ML-RPBE gives the ZnHfN(021) surface (Ibam, orthorhombic) a hydrogen adsorption energy calculated with the RPBE functional of -0.41 eV. ML-DFT-HSE06 gives amorphous SiO2–Y2O3 (98.5 mol% SiO2, 1.5 mol% Y2O3) (remark: a learned potential made the glass) a predicted bandgap energy with band tails included of 6.26 eV. ML-r2SCAN+rVV10 predicts that the half-Heusler TiPtSb(100) surface has a workfunction of 4.32 eV. ML-DFT-r2SCAN predicts that the (101) surface of Ge3SiO8 (I-42m) has a DFT-r2SCAN NH3 adsorption energy of -1.83 eV.